| crystal | symmetry | method | solar absorptance of an opaque sample [%] |
|---|---|---|---|
| YRh2CoB | No. 123 | ML-r²SCAN | 48 |
| SrLaZnSn3 | No. 69 | ML-r²SCAN | 47 |
| Ta2V2FeSi | No. 63 | ML-r²SCAN | 39 |
| Sr2Ta3Al4Ge | P-4m2 | ML-r²SCAN | 45 |
| HfZn2IrTi | P4/mmm | ML-r²SCAN | 45 |
| Ti2Mn | No. 139 | ML-r²SCAN | 43 |
| La7Ir2In2 | No. 65 | ML-r²SCAN | 43 |
| CaRu2P3 | No. 63 | ML-r²SCAN | 53 |
| Sr3Ag9In2 | Immm | ML-r²SCAN | 25 |
| HfTiSiNi | Cmmm | ML-r²SCAN | 45 |
| HfRh2Mn | No. 123 | ML-r²SCAN | 46 |
| Al2FeGa | I4/mmm | ML-r²SCAN | 47 |
| SrNbNiAs2 | No. 119 | ML-r²SCAN | 59 |
| Cr4AgSb5S10 | No. 11 | ML-r²SCAN | 59 |
| Ti5NbAl4 | No. 123 | ML-r²SCAN | 41 |
| Sr2Pd3GeSb4 | No. 115 | ML-r²SCAN | 44 |
| TiNb | No. 221 | ML-r²SCAN | 34 |
| BaMg2Li2 | Pm-3n | ML-r²SCAN | 30 |
| Ca6Hf2ON | No. 225 | ML-r²SCAN | 57 |
| Y4CBi | No. 141 | ML-r²SCAN | 55 |
| ZrMgNiP2 | No. 119 | ML-r²SCAN | 50 |
| MnFe3Pd2Rh3 | No. 187 | ML-r²SCAN | 38 |
| Hf2ZrNiMg2Ga3 | No. 38 | ML-r²SCAN | 44 |
| CaPd6As6 | No. 71 | ML-r²SCAN | 42 |
| LaPd4Si6 | No. 187 | ML-r²SCAN | 40 |
| Mn2Co3Hg3 | No. 47 | ML-r²SCAN | 39 |
| V2Pd9Au | No. 38 | ML-r²SCAN | 32 |
| LiPt2Ga4 | No. 166 | ML-r²SCAN | 26 |
| Sr3Ir2Sb3 | No. 63 | ML-r²SCAN+rVV10 | 54 |
| MgTi2Ga2Sn2Bi3 | P4/mmm | ML-r²SCAN+rVV10 | 35 |
| Ir2VGa3 | No. 99 | ML-r²SCAN | 46 |
| Ni2AlGa | No. 225 | ML-r²SCAN | 38 |